Surrogate-model predictions for materials that may not exist (not simulated directly):

ML-PBEsol run on (10-12)-oriented Hf5Sr3O surface [P6_3/mcm] finished: work function = 2.8 eV
ML-r2SCAN run on (121)-oriented CeV2O5 surface [Pbam] finished: work function = 3.8 eV